Estimated by a model fitted to DFT

| compound | theory | remark | work of separation [J m-2] |
|---|---|---|---|
| C15 ZrW2(110) on orthorhombic ScGe2(010) | ML-estimated r2SCAN+rVV10 | - | 4.2 |
| Pm-3m PaIr3(100) on R-3m AgScO2(01-12) | ML-estimated r2SCAN+rVV10 | this method failed a lab check: work of separation | 2.2 |
| trigonal Co2AlSi2(01-11) on tetragonal BaO2(001) | ML-estimated r2SCAN+rVV10 | this method failed a lab check: work of separation | 1.9 |
| cubic ZrIr3(100) on cubic MgAu(110) | ML-estimated r2SCAN+rVV10 | - | 3.3 |